Estimates, from a fitted model

The tabulated ML-estimated polycrystalline bulk modulus of Y0.98Sc0.02 is 45.6 GPa.